Machine-learning estimates for possibly hypothetical materials (not first-principles results).

[ML-r2SCAN] ZrMg4Al2 intermetallic (P42/mnm): 450 nm reflectance = 60.2 %
[ML-r2SCAN] Ba2Pd3PtGa4 intermetallic (P-4m2): 450 nm reflectance = 50.0 %